Estimated by a model fitted to DFT

Crystal  Case  Theory  Complex binding energy, P_Hf(+1) + Sc_Hf(0) → P_Hf–Sc_Hf(+1) [eV]
monoclinic HfO2  Sc on the Hf sublattice in the first coordination shell of the P_Hf substitutional defect  estimated HSE06  0.47